Calculated results with some random noise added

ferroelectric orthorhombic HfO2, complex of Ta substituting for Hf and a H interstitial by approximate HSE06 => -1/-2 thermodynamic level (from VBM) 4.95 eV
alpha-Al2O3 in R-3c, 1NN complex of the Zr-on-Al substitution with C occupying one O site by approximate HSE06 => 0/-1 charge-state transition energy above the VBM 4.11 eV
HfZrO4 in Pc, nearest-neighbor pair of an Y atom occupying a Hf site and substitutional N on the O sublattice, an ordered alloy by approximate HSE06 (remark: N_O–Y_Hf(+1) is lower with its parts further apart) => thermodynamic +2/+1 level above the valence band 2.3 eV
wurtzite AlN, complex of a carbon atom occupying a nitrogen site and titanium replacing an aluminum atom by approximate HSE06 => transition level above valence band (+1/0) 1.12 eV